Values estimated by a neural network (not calculations):

a scandium dihydride(111) slab (Fm-3m, no. 225) was studied in ML-DFT (r2SCAN), where its surface energy equals 0.94 J/m2.
Within ML-HSE06 on a learned potential's paths, O diffusion via vacancies in ErCrO4(OH) (P21/c, no. 14) (ion charge: -2, path: the easiest) is found to have a migration barrier of 0.72 eV.
Within ML-hybrid DFT (HSE06), amorphous Sr48Si44Sc8 oxide (remark: a learned potential made the glass) is found to have a predicted gap with tail states of 5.31 eV.
Within ML-DFT (r2SCAN), S in dilute solid solution in zirconium (P6/mmm, no. 191) is found to have a heat of solution from its element of -1.43 eV.
a SrCaMnS3(001) slab (Pnma, no. 62) was studied in ML-RPBE, where its adsorption energy of C by RPBE equals 4.57 eV.
Fe2RuPtC (P4/mmm, no. 123) was studied in ML-hybrid DFT (HSE06), where its predicted band gap equals 0.00 eV.
Within ML-DFT (r2SCAN), the Yb3Ge5/InP (100) metal-semiconductor junction is found to have an interface energy of 0.16 J/m².
Within ML-DFT (r2SCAN), MgNb2O6 (P213) is found to have a static dielectric constant of 22.6.
Within an ML model of a learned potential, amorphous Ge47Si8S30Te15 is found to have a density of 3.95 g/cm³.
BaRhF4 (I4/mcm, no. 140) was studied in ML-hybrid DFT (HSE06), where its electronic permittivity equals 2.57.
CuAu(101) on PtSi(011) (MnP structure) was studied in ML-r2SCAN+rVV10 (remark: this method failed a lab check), where its work of separation equals 2.41 J/m².
The (110) surface of AgNbO2(O2) (Pba2) was studied in ML-DFT (r2SCAN), where its surface energy equals 0.70 J/m2.
Within ML-DFT (r2SCAN), Sm2Zn(SO4)2(TeO3)2 (P-1, no. 2) is found to have a hole mass of 6.4 m_e.
Within ML-DD-RSH-CAM, a F-for-Te substitution in K6Zn4Te6S (Cm, no. 8) (remark: further charges may be stable) is found to have a transition level above valence band (+1/0) of 2.28 eV.
Within ML-DFT (r2SCAN), LiAl3P2Se2 (P-4m2, no. 115) is found to have an electron effective mass of 0.42 m_e.
a magnesium sulphate(110) slab (Pmn21, no. 31) (from the bulk band edges) was studied in ML-hybrid DFT (HSE06), where its ionization potential equals 9.51 eV.
An As-on-Sr antisite in Sr3As14 (P21/c, no. 14) (in the growth that favours it most) was studied in ML-r2SCAN with HSE06 band edges (remark: further charges may be stable), where its formation energy with Fermi level in mid gap equals 1.16 eV.
TaPt2 on BeTe(110) was studied in ML-DFT (r2SCAN), where its interface energy equals 1.24 J/m².
Within ML-r2SCAN+rVV10, amorphous Si71Nb12Mg11Co6 oxynitride with 7% N (remark: a learned potential made the glass) is found to have a Young's modulus of 77 GPa.
a ScRuB(001) slab (Pmma, no. 51) was studied in ML-DFT (r2SCAN), where its adsorption energy of N by r2SCAN equals -2.30 eV.
a LaYCo2Si2(101) slab (P4mm, no. 99) was studied in ML-RPBE, where its adsorption energy of O by RPBE equals -2.10 eV.
A dilute Ba solute in Ge (P63/mmc) was studied in ML-r2SCAN+rVV10, where its heat of solution from its element equals 2.23 eV.
The (111) surface of In5Po3 (I4/mcm) was studied in ML-r2SCAN+rVV10, where its work function equals 4.23 eV.
Si (100) deposited on Sr3SiO5 (101) was studied in ML-r2SCAN+rVV10 with HSE06 band edges, where its valence offset (film less substrate) equals 2.95 eV.